Estimates for ideal, clean interfaces

Calculations on a hexagonal NiAs(10$\bar{1}$1)/chalcopyrite MgGeP$_{2}$(100) junction with ML-predicted r²SCAN+rVV10 (remark: this method failed a lab check: work of separation) yield a work of separation W$_{sep}$ of 1.54 J/m2. Calculations on a cubic BP(110)/perovskite CaSnO$_{3}$(100) junction with ML-predicted r²SCAN+rVV10 yield a work of separation W$_{sep}$ of 2.38 J/m2. With ML-predicted r²SCAN+rVV10, we obtain for a tetragonal NbAs(103)/orthorhombic Ag$_{2}$SO$_{4}$(111) junction (remark: this method failed a lab check: work of separation) a work of separation W$_{sep}$ of 1.08 J/m2. With ML-predicted r²SCAN+rVV10, we obtain for a cubic NaBr(100)/cubic RbF(100) junction a work of separation W$_{sep}$ of 0.22 J/m2.